Estimated by a model fitted to DFT

At the ML-estimated r²SCAN level, Cd migration by the vacancy mechanism in TaC (Fm-3m) (rock-salt, on Ta's site, paired with a vacancy of Ta) shows a migration barrier of 4.51 eV.
At the ML-r²SCAN level, interstitial platinum (Pt_{i}) diffusion in β-Si3N4 (doubly positive) shows a migration barrier of 0.67 eV.
According to ML-predicted r²SCAN, interstitial nitrogen (N_{i}) diffusion in rhombohedral LaAlO3 (triply positive) has a migration barrier of 0.92 eV.
According to ML-r²SCAN, interstitial cobalt (Co_{i}) diffusion in zinc-blende CdTe (net charge 0) has a migration barrier of 0.34 eV.